As₂BCa₂Cl [#62]
functional: ML-r2SCAN
me*: 0.67 m0

BF₄Hg [#62]
functional: ML-r2SCAN
me*: 1.16 m0

AsCdInS [#31]
functional: ML-r2SCAN
me*: 0.072 m0

Tl8NpS6 [R-3]
functional: ML-r2SCAN+rVV10
me*: 4.8 m0

HgPuO4 [P21/c]
functional: ML-r2SCAN+U
me*: 3.2 m0

K2Mg(SO3)2 [R-3m]
functional: ML-r2SCAN
me*: 2.71 m0

HfLaSe₆YYb [#146]
functional: ML-r2SCAN
me*: 1.14 m0

MnScInSe3 [P21/m]
functional: ML-r2SCAN+rVV10
me*: 1.40 m0

O₆TiY₂Zn [#14]
functional: ML-r2SCAN
me*: 3.4 m0

C₆H₆N₄O [#14]
functional: ML-r2SCAN
me*: 4.8 m0

Cs₅GdO₆ [#12]
functional: ML-r2SCAN
me*: 0.95 m0

CrGaS₅Sn₂ [#36]
functional: ML-r2SCAN+rVV10
me*: 1.93 m0

AgO₅PTh [#15]
functional: ML-r2SCAN
me*: 0.60 m0

InNOZn [#29]
functional: ML-r2SCAN
me*: 0.108 m0

IrO₉PdSr₂U [#1]
functional: ML-r2SCAN
me*: 5.9 m0

Li2NiO2 [P-3m1]
functional: ML-r2SCAN
me*: 7.1 m0

Mo₇PdSe₁₆ [#1]
functional: ML-r2SCAN+rVV10, without spin-orbit coupling
me*: 2.32 m0

BiK₃O₆Zn₂ [#12]
functional: ML-r2SCAN
me*: 0.44 m0

Sc2Ge2O7 [C2/m]
functional: ML-HSE06 with spin-orbit coupling where it matters, over all directions
me*: 1.52 m0

DySb2O4I [P4/mmm]
functional: ML-r2SCAN
me*: 0.235 m0

BiErTe₃ [#160]
functional: ML-r2SCAN+rVV10
me*: 0.60 m0

N2S4O2 [Cmc21]
functional: ML-r2SCAN+rVV10
me*: 2.52 m0

Zr₂H₃₀C₃₄IBrO₄ [#161]
functional: ML-r2SCAN+rVV10
me*: 13.6 m0

Hf₄O₂₁S₃Ti₂ [#58]
functional: ML-r2SCAN+rVV10
me*: 4.5 m0

LuNaO₈Se₂ [#12]
functional: ML-r2SCAN
me*: 0.62 m0

LiNaO₅Ti₂ [#12]
functional: ML-r2SCAN
me*: 2.60 m0

Mg₂O₈SiTa₂ [#111]
functional: ML-r2SCAN+U
me*: 2.59 m0

Ce₂RhS₆Sc [#14]
functional: ML-r2SCAN
me*: 4.5 m0

CdF₈O₂V₂ [#2]
functional: ML-r2SCAN+rVV10
me*: 18.8 m0

Sn3O5 [P2/m]
functional: ML-HSE06 with spin-orbit coupling where it matters, over all directions
me*: 0.45 m0

Ca3Mo2O7 [Cc]
functional: ML-r2SCAN+U
me*: 5.7 m0

BaRaSiO4 [C2/c]
functional: ML-r2SCAN
me*: 0.43 m0